Neural-network predictions (not first-principles results).

Within ML-r2SCAN on a learned potential's paths, Al migration by the vacancy mechanism in W3Al2C (space group P4132) (path: the easiest) is found to have a migration barrier of 0.72 eV.

orthorhombic CeIrO3 (space group Pnma) was studied in ML-HSE06, where its electronic part of the relative permittivity (εel) equals 8.4.

boron-tellurium glass (54 at.% B and 46 at.% Te) was studied in ML-r2SCAN+rVV10 (remark: a learned potential made the glass), where its Young modulus equals 48.2 GPa.

Within ML-r2SCAN, the monoclinic LaMgBeSn2As5(110) surface (space group C2/c) is found to have an ionisation energy of 4.75 eV.

Within ML-r2SCAN, monoclinic Ca2Al3Ga2Cu10 (space group C2/m) is found to have a rigidity modulus of 45.1 GPa.

Na2MnCo2F16 (space group P-1) was studied in ML-r2SCAN+U+rVV10 and HSE06, where its static dielectric constant κ equals 5.62.

Within ML-r2SCAN, a neutral Ag-site vacancy in triclinic Ag2CsBSe4 (space group P1) (silver-rich environment) is found to have a defect formation energy of 0.62 eV.

Within ML-r2SCAN, monoclinic Sr2LuGdO6 (space group P21/c) is found to have a static dielectric constant κ of 21.5.

A neutral Be-site vacancy in monoclinic CaBeO2 (space group P21/c) (beryllium-rich environment) was studied in ML-r2SCAN, where its defect formation energy equals 7.75 eV.

orthorhombic Mg5Co3O8 (space group Amm2) was studied in ML-r2SCAN+U, where its rigidity modulus equals 110 GPa.

Within ML-HSE06, orthorhombic BiCr2V2S8 (space group Imm2) is found to have a predicted electronic band gap of 0.89 eV.

Within ML-r2SCAN, La3Au2Al4 (space group C2/m) is found to have a predicted electronic band gap of 0.00 eV.

Within ML-r2SCAN, the orthorhombic TaO2I(023) surface (space group Cmcm) (from the bulk band edges) is found to have an ionisation energy of 6.13 eV.

Within ML-r2SCAN, crystalline HfRe on amorphous Al2O3 (remark: a learned potential made the glass) is found to have an unrelaxed interfacial separation energy per unit area of 4.05 J m-2.

Within ML-r2SCAN+rVV10 with HSE06 band edges, a Pnma yttrium scandate (001)/P-3m1 lanthanum oxysulfide (01-11) stack is found to have a valence band offset of YScO3 with respect to La2O2S of -0.68 eV.

Within ML-r2SCAN, silver containing dissolved lead at 850 kelvin is found to have a ΔG_seg at grain boundaries of -0.28 eV.